Estimates for ideal, clean interfaces

tetragonal SnO2(100) on a tetragonal CaO2(001) substrate
functional: ML-predicted r2SCAN+rVV10
work of separation: 0.8 J/m²

hexagonal Pt2Si3(0001) on a 413 MAX phase AlTi4N3(0001) substrate
functional: ML-predicted r2SCAN+rVV10
work of separation: 4.5 J/m²

β-Co(111) on an orthorhombic Pd2B(110) substrate
functional: ML-predicted r2SCAN+rVV10
work of separation: 2.9 J/m²

NaCl-type PaN(111) on a MAX-phase Ti2GaN(0001) substrate
functional: ML-predicted r2SCAN+rVV10
work of separation: 3.7 J/m²

Pm-3m NdB6(111) on P42/mmc PtS(110)
functional: ML-predicted r2SCAN+rVV10
remark: this method failed a lab check: work of separation
work of separation: 1.9 J/m²

body-centered cubic W(111) on an orthorhombic LiC(112) substrate
functional: ML-predicted r2SCAN+rVV10
remark: this method failed a lab check: work of separation
work of separation: 2.2 J/m²

delafossite PtCoO2(0001) on a rhombohedral Bi2Te3(0001) substrate
functional: ML-predicted r2SCAN+rVV10
remark: this method failed a lab check: work of separation
work of separation: 2.5 J/m²

cubic YIr2(110) on a Cu3Au-type VIr3(110) substrate
functional: ML-predicted r2SCAN+rVV10
work of separation: 5.6 J/m²

trigonal Sb2Te(0001) on a monoclinic Ir4Si5(10-1) substrate
functional: ML-predicted r2SCAN+rVV10
work of separation: 1.1 J/m²

hexagonal PdTe(10-10) on a cubic Na2Se(110) substrate
functional: ML-predicted r2SCAN+rVV10
remark: this method failed a lab check: work of separation
work of separation: 0.4 J/m²

Pt(111) in contact with β-gallia-structured Al2O3(100)
functional: ML-predicted r2SCAN+rVV10
remark: this method failed a lab check: a work of adhesion's change between two substrates
work of separation: 0.7 J/m²

Co(0001) in contact with TaN-terminated tungsten carbide-structured TaN(10−11)
functional: ML-predicted r2SCAN+rVV10
remark: this method has passed no lab check, and failed one on pairs that react
work of separation: 3.8 J/m²